Compound & Symmetry & System & Functional & Remark & Result \\
\hline
hexagonal ZnO(11$\bar{2}$0) on rhombohedral NiCl$_{2}$(0001) & - & - & ML-r2SCAN+rVV10 with HSE06 band edges & - & valence band offset (ZnO relative to NiCl$_{2}$) 1.5 eV \\
monolayer MoTe$_{2}$ contacted by CoSi$_{2}$(110) & - & - & ML-r2SCAN+rVV10 & - & unrelaxed work of separation W$_{sep}$ 0.8 J/m2 \\
glassy As$_{13}$Si$_{40}$Te$_{47}$ & - & - & ML-r2SCAN+rVV10 & a learned potential made the glass & formation energy E$_{f}$ 0.1 eV per atom \\
glassy Nb$_{0.44}$Si$_{0.3}$Ta$_{0.26}$O$_{2.35}$ & - & - & ML-r2SCAN+rVV10 & a learned potential made the glass & density (d) 4.4 g/cc \\
In7FeF12 & R-3 & - & ML-r2SCAN+U & - & shear modulus 8 GPa \\
tetragonal Al$_{3}$Tc$_{4}$ & I4/mmm, no. 139 & - & ML-r2SCAN & - & predicted band gap E$_{g}$ 0.0 eV \\
amorphous Hf90Zr10 oxynitride with 50% N & - & - & ML-r2SCAN+rVV10 & a learned potential made the glass & tensile modulus 166 GPa \\
face-centered cubic Pt & - & As in dilute solid solution & ML-r2SCAN & - & ΔH$_{sol}$ (elemental solute reference) 0.2 eV \\
glassy As$_{10}$Se$_{10}$Ta$_{5}$Te$_{75}$ & - & - & an ML model of a learned potential & - & mass per unit volume 5.6 g/cc \\
triclinic C$_{16}$PtTh$_{8}$Ti$_{7}$ & P$\bar{1}$, no. 2 & (1$\bar{3}$1) facet & ML-r2SCAN & - & work function Φ 3.1 eV \\
tetragonal Ba$_{2}$OTe & P4/nmm, no. 129 & interstitial tellurium (Te$_{\mathrm{i}}$) & ML-r2SCAN+rVV10 with HSE06 band edges & further charges may be stable & E(+/0) - E$_{VBM}$ 0.6 eV \\
monoclinic AlBa$_{2}$Rh$_{2}$ & C2/c, no. 15 & (001) facet & ML-r2SCAN & - & work function Φ 2.2 eV \\
monoclinic Nb$_{2}$O$_{7}$Sr$_{2}$ & P2$_{1}$, no. 4 & neodymium on the strontium site (Nd$_{\mathrm{Sr}}$) & ML-r2SCAN with HSE06 band edges & further charges may be stable; 4f levels left out & E(+/0) - E$_{VBM}$ 4.0 eV \\
Ba2SiO4 & Imma & - & ML-r2SCAN & - & average LTC at room temperature excluding isotope scattering, from r2SCAN Boltzmann transport calculations 1.1 W m-1 K-1 \\
monoclinic C$_{6}$H$_{4}$N$_{4}$O$_{3}$Zn & P2$_{1}$/c, no. 14 & fluorine on the oxygen site (F$_{\mathrm{O}}$) & ML-HSE06 & further charges may be stable & E(+/0) - E$_{VBM}$ 1.6 eV \\
rhombohedral CaGa$_{2}$As$_{2}$(10$\bar{1}$4) covered by pyrochlore Ca$_{2}$Ta$_{2}$O$_{7}$(110) & - & - & ML-r2SCAN+rVV10 & this method failed a lab check & W$_{sep}$ 0.8 J/m2 \\